Learned estimates of DFT results (not simulated directly)

[ML-HSE06 hybrid DFT] Zr2O [No. 149]: estimated band gap Eg = 0.00 eV
[an ML model of the study of adsorption in HSE06 (starting from r²SCAN's structures)] Zr2Mn3Pt15(110) surface [No. 123]: E_ads(H) from HSE06 = -0.78 eV